Approximate values: calculated results with some random noise added.

According to approximate hybrid DFT (HSE06), the trap depth Ec − Et (0/1−) for the hydrogen-vacancy pair (H_i–V_Si) in zinc blende SiC (remark: v_Si–H_i can rearrange into a lower defect) equals 0.7 eV.
The approximate HSE06 (Ansatz, unrelaxed) prediction for the segregation energy relative to the bulk of the Si0.5Ge0.5/amorphous Ti0.50(Si,Ge)0.50 interface (sample 13) with Se in place of Si at site 2 of layer 3 (neighboring atoms: 1 Ge and 3 Si) is about -1.25 eV.
Approximate hybrid DFT (HSE06) | the hydrogen-phosphorus pair (H_i–P_N) in wurtzite GaN (P63mc) | metastable trap depth Ec − Et (0/1−) | 1.1 eV
Estimated conduction band offset (second layer relative to the first layer) for the SiGe (Ge content 21.875%)/SiGe (Ge content 3.125%) interface (substrate: Si0.96875Sn0.03125(001)) (approximate HSE06 + SOC): about -0.39 eV.
As for the nitrogen-molybdenum pair (NO–MoIn) in c-In2O3, the trap level Et − Ev (2+/1+) with approximate DFT (r2SCAN) comes out at 1.22 eV.
